Estimates, from a fitted model

For each compound: ML-estimated formation enthalpy [eV/atom]; ML-estimated thermal conductivity λ [W m⁻¹ K⁻¹]; ML-estimated melting point [K]; ML-estimated volume per atom [Å³]; ML-estimated Debye temperature θ_D [K]
Gd$_5$Pb$_4$ -0.67 1.5 1600 30 171
DyBr$_2$F -2.92 1.7 1100 25 177
Cs$_2$KCeCl$_6$ -2.48 0.72 1100 36 167
Rb2TiI6 -1.26 0.45 760 41 109
NaP4 -0.25 2.7 710 23 276
Cs4DyAs3Se8 -1.03 0.49 970 34 142
CrPbS4 -0.53 1.6 1100 21 223
zirconium(IV) iodide (space group No. 15) -1.01 0.76 710 41 113
Lu$_{0.96}$Ho$_{0.04}$FeO$_{2.982}$ -2.84 4.6 2000 11.1 459
TiCl5 -1.56 1.2 290 29 157
Nd$_{0.2}$Gd$_{0.8}$CoO$_{2.982}$ -2.62 3.8 2000 10.8 487
NiRb$_2$ (space group No. 194) 0.17 10 550 44 106
ScNi$_4$Se -0.53 13 1600 13.5 362
Sn$_4$Ru$_9$ 0.02 9 1800 15.6 284
WPt$_8$ -0.13 23 1900 15.0 252
TiHNO -1.73 5.3 1300 9.7 571
SrBr$_2$(K$_2$O)$_2$ -1.99 1.2 1000 27 229
Sc$_4$RuS$_8$ -1.79 2.8 1700 19.9 362
Eu$_2$Cd$_3$O$_6$ -2.26 3.7 1800 14.4 318
Fe$_{0.85}$Al$_{0.15}$O$_2$ (space group No. 136) -1.57 7.5 1400 10.2 591
NiIr$_3$ 0.00 72 2100 13.4 383
RbTlCdCl4 -1.52 0.49 660 31 144
Ni0.4Pt0.6 (space group Fm-3m) -0.09 75 1700 13.6 302
Si0.9958Se0.0042 -0.07 75 1600 20 618